| compound | space group | system | functional | remark | result |
|---|---|---|---|---|---|
| trigonal MgCl2(0001) deposited on hexagonal InN(11-20) | - | - | ML-r2SCAN+rVV10 | this method failed a lab check | work of separation 0.2 J/m² |
| Li2CdSn | #225 | - | ML-DFT-r2SCAN | - | plasma frequency 7.0 eV |
| LiBS2 (lithium metathioborate) | #15 | (110) slab, from the bulk band edges | ML-r2SCAN+rVV10 | - | ionization potential 5.7 eV |
| ZnTiN2 (zinc titanium nitride) | #156 | Ti_{i} defect | ML-r2SCAN with HSE06 band edges | further charges may be stable | transition level above valence band (0/-1) 1.9 eV |
| α2-Ti3Al(0001) contact to tetragonal BaWO4(101), lattice match 3 | - | - | ML-r2SCAN+rVV10 with HSE06 band edges | this method failed a lab check | electron barrier 0.8 eV |
| a-Ge7Sb53Te40 (at.%) | - | - | ML-r2SCAN+rVV10 | a learned potential made the glass | Young's modulus 25 GPa |
| Ta2NbBi | P4/nmm | (100) surface | ML-RPBE | - | adsorption energy of H by RPBE -0.6 eV |
| ordered CaTe0.25Se0.75 | #6 | - | ML-optB86b-vdW | - | estimated band gap 1.7 eV |
| Na2LiRhH6 | Cm | Ge on H's site | ML-r2SCAN with HSE06 band edges | further charges may be stable | transition level above valence band (+1/0) 2.3 eV |
| Ba3(BS3)P | #194 | (30-31) slab, from the bulk band edges | ML-DFT-r2SCAN | - | ionization potential 3.4 eV |
| ordered Rb0.5K0.5Au2P | #119 | - | ML-r2SCAN+rVV10 | - | formation energy -0.4 eV per atom |
| Ni2ZnGe | P21 | - | ML-DFT-r2SCAN | - | formation energy -0.2 eV per atom |